* Na(110) (Im3̄m) grown on Al₂O₃(011̄2) (R3̄c), lattice match 2: ML-r²SCAN+rVV10 (remark: this method failed a lab check) work of separation 0.64 J/m²
* Ni₃Si(100) (Pm3̄m) grown on HfB₂(0001) (P6/mmm), lattice match 2: ML-r²SCAN+rVV10 (remark: this method failed a lab check) work of separation 6.14 J/m²
* ZrIr₃(111) (Pm3̄m) grown on HfZrO₄(001) (P1̄) [baddeleyite (001)]: ML-r²SCAN+rVV10 (remark: this method failed a lab check) work of separation 2.35 J/m²
* YB₂(101̄1) (P6/mmm) grown on CdS(101̄0) (P6₃mc): ML-r²SCAN+rVV10 (remark: this method failed a lab check) work of separation 1.44 J/m²
* Pm-3m YbPd(110) on Im-3m W(100): ML-r²SCAN+rVV10 (remark: this method failed a lab check) work of separation 3.28 J/m²
* KCl(110) (Fm3̄m) grown on Nb₄CrC₃(0001) (P6₃/mmc): ML-r²SCAN+rVV10 (remark: this method failed a lab check) work of separation 0.84 J/m²
* AlTi₄N₃(0001) (P6₃/mmc) grown on MgGeN₂(100) (Pna2₁), lattice match 2: ML-r²SCAN+rVV10 (remark: this method failed a lab check) work of separation 3.93 J/m²
* SiC₂N₄(110) (Pn3̄m) grown on DyCl₃(001) (Cmcm), lattice match 2: ML-r²SCAN+rVV10 (remark: this method failed a lab check) work of separation 0.25 J/m²